Cs2Ag3 (P-3m1), (01-12) surface by ML-DFT-r2SCAN => surface energy 0.2 J/m2
hexagonal Tl3Zr6N4 (10-10) (P6_3/mmc) by ML-DFT-r2SCAN => surface energy 1.4 J/m2
tetragonal HfRhPdZn (001) (I-4m2) by ML-DFT-r2SCAN => surface energy 2.1 J/m2
orthorhombic RhMgCu (111) (Pmmm) by ML-DFT-r2SCAN => surface energy 1.7 J/m2
SrSF (Cmce), (310) surface by ML-r²SCAN+rVV10 => surface energy 0.7 J/m2
hexagonal Zr2W3Re (20-23) (P6_3/mmc) by ML-DFT-r2SCAN => surface energy 3.2 J/m2
orthorhombic CaZn (010) (Cmcm) by ML-DFT-PBEsol => surface energy 0.5 J/m2
tetragonal LaMnCu4 (103) (I4/mmm) by ML-DFT-r2SCAN => surface energy 1.3 J/m2